Estimated by a model fitted to DFT

Crystal  Theory  Remark  Work of separation [J/m²]
TiAlN2(001) [rock salt (100)] on a Sr3Ti2O7(001) substrate  ML-predicted r2SCAN+rVV10  this method failed a lab check: work of separation  1.24
Cmce CoGe2(111) on P-6m2 TaN(10-10)  ML-predicted r2SCAN+rVV10  -  1.41
WSi2(110) on a PbTi3O7(001) substrate  ML-predicted r2SCAN+rVV10  this method failed a lab check: work of separation  1.61
Ti3B4(001) on a ferroelectric orthorhombic HfO2(100) substrate  ML-predicted r2SCAN+rVV10  this method failed a lab check: work of separation  2.1
ilmenite-type CaSnO3(01-12) on a Sr2Nb2O7(010) substrate  ML-predicted r2SCAN+rVV10  -  0.98
Si-terminated Ti3SiC2(0001) (312 MAX structure)–TiN(001) interface  ML-predicted r2SCAN+rVV10  this method has passed no lab check, and failed one on pairs that react  1.8
LaPO4(001) (monazite structure)–Pd(111) interface  ML-predicted r2SCAN+rVV10  this method failed a lab check: a work of adhesion's change between two substrates  0.9
MoB2(01-12) on a NbRu(111) substrate  ML-predicted r2SCAN+rVV10  -  4.36
Ta2B(101) on a Gd2BiO2(001) substrate  ML-predicted r2SCAN+rVV10  -  3.04
Pm-3m TmMg(110) on P63/mmc WB2(10-12)  ML-predicted r2SCAN+rVV10  -  3.4
Pt2Si(101) on a Cu3Al(100) substrate  ML-predicted r2SCAN+rVV10  -  2.86
MgI2(0001) on a Na3As(0001) substrate  ML-predicted r2SCAN+rVV10  -  0.19